monolayer BiOCl on HfTe2 by ML-r2SCAN+rVV10 with HSE06 band edges (remark: this method failed a lab check) -> electron barrier 0.19 eV
1L-SnSe₂ contacted by TaS₂ by ML-r2SCAN+rVV10 with HSE06 band edges (remark: this method failed a lab check) -> electron barrier 0.92 eV
monolayer BiOBr on Sb(0001) by ML-r2SCAN+rVV10 with HSE06 band edges (remark: this method failed a lab check) -> electron barrier -0.19 eV
monolayer SnSe on Co(10-10) by ML-r2SCAN+rVV10 with HSE06 band edges (remark: this method failed a lab check) -> electron barrier 0.52 eV
monolayer GeSe on Ag(110) by ML-r2SCAN+rVV10 with HSE06 band edges (remark: this method failed a lab check) -> electron barrier 0.74 eV
1L-BiOBr contacted by CoSi₂(110) by ML-r2SCAN+rVV10 with HSE06 band edges (remark: this method failed a lab check) -> electron barrier -0.16 eV
monolayer arsenene on Ag(110) by ML-r2SCAN+rVV10 with HSE06 band edges (remark: this method failed a lab check) -> electron barrier 0.50 eV
1L-PtTe₂ contacted by Cd(10-10) by ML-r2SCAN+rVV10 with HSE06 band edges (remark: this method failed a lab check) -> electron barrier 0.66 eV
monolayer Sb2Te3 on As(01-12) by ML-r2SCAN+rVV10 with HSE06 band edges (remark: this method failed a lab check) -> electron barrier -0.04 eV
monolayer h-BN on Ti2CCl2 by ML-r2SCAN+rVV10 with HSE06 band edges (remark: this method failed a lab check) -> electron barrier 3.68 eV
monolayer BiOCl on Ti(11-20) by ML-r2SCAN+rVV10 with HSE06 band edges (remark: this method failed a lab check) -> electron barrier 0.11 eV
1L-BiOBr contacted by TiC(100) by ML-r2SCAN+rVV10 with HSE06 band edges (remark: this method failed a lab check) -> electron barrier -0.20 eV
1L-MoSSe (Se side down) contacted by Ni(100) by ML-r2SCAN+rVV10 with HSE06 band edges (remark: this method failed a lab check) -> electron barrier 0.94 eV
1L-WSSe (Se side down) contacted by Fe(110) by ML-r2SCAN+rVV10 with HSE06 band edges (remark: this method failed a lab check) -> electron barrier 0.94 eV
monolayer HfSe2 on Ni(111) by ML-r2SCAN+rVV10 with HSE06 band edges (remark: this method failed a lab check) -> electron barrier 0.23 eV
1L-α-In₂Se₃ (tetrahedral In down) contacted by AuAl₂(111) by ML-r2SCAN+rVV10 with HSE06 band edges (remark: this method failed a lab check) -> electron barrier 0.15 eV